- I41/a CaWO4(101) on R-3m Bi2Se3(0001): ML-r2SCAN+rVV10 with HSE06 band edges valence band offset of the film with respect to the substrate -1.29 eV
- Fm-3m CaF2(110) on Pnma GeSe(100): ML-r2SCAN+rVV10 with HSE06 band edges valence band offset of the film with respect to the substrate -4.45 eV
- P4/mmm K2PdCl4(111) on P21/c Pb2O3(10-1): ML-r2SCAN+rVV10 with HSE06 band edges valence band offset of the film with respect to the substrate -0.79 eV
- cubic GaP(110)/α-ThSiO$_4$(110) interface: ML-r2SCAN+rVV10 with HSE06 band edges valence band offset of the film with respect to the substrate 3.64 eV
- R3m InGaZnO4(11-20) on P42/mnm SnO2(100): ML-r2SCAN+rVV10 with HSE06 band edges valence band offset of the film with respect to the substrate 0.89 eV
- defect chalcopyrite ZnIn$_2$Se$_4$(100)/tetragonal Sr$_3$Ti$_2$O$_7$(001) interface: ML-r2SCAN+rVV10 with HSE06 band edges valence band offset of the film with respect to the substrate -1.27 eV
- cubic ZnS(110)/S(10$\bar{1}$0) (P3$_1$21) interface: ML-r2SCAN+rVV10 with HSE06 band edges valence band offset of the film with respect to the substrate -0.31 eV
- hexagonal GaN(11$\bar{2}$0)/tetragonal ScPO$_4$(110) interface: ML-r2SCAN+rVV10 with HSE06 band edges valence band offset of the film with respect to the substrate 2.63 eV